Machine-learning estimates, not calculations

Formula & Functional & Work of separation [J/m²] \\
\hline
YB$_{2}$(10$\bar{1}$0) on a LaPt$_{2}$(111) substrate & ML-estimated r2SCAN+rVV10 & 3.66 \\